Within ML-r2SCAN+rVV10 with HSE06 band edges, monoclinic ZnWO₄(010) with a cubic SrMg(100) overlayer (remark: this method failed a lab check) is found to have a Φ_Bn of 0.21 eV. rhombohedral Al₄C₃(0001) with a trigonal TiTe₂(0001) overlayer was studied in ML-r2SCAN+rVV10 (remark: this method failed a lab check), where its W_sep equals 0.47 J m-2. the barium strontium aluminum oxide BaSrAl₂O₅ [Cm] was studied in ML-HSE06, where its high-frequency dielectric constant equals 3.02. Within ML-r²SCAN, Sc₉As₃Se₆S [R3̄m] is found to have an estimated bandgap energy of 0.00 eV.